Values estimated by a neural network for known or invented materials.

## LaHf4Be (#123)
ML-DFT-r2SCAN results
predicted band gap: 0.0 eV

## TaB2 on Si(001)
ML-r2SCAN with HSE06 band edges results
remark: this method failed a lab check
n-type barrier height: 0.4 eV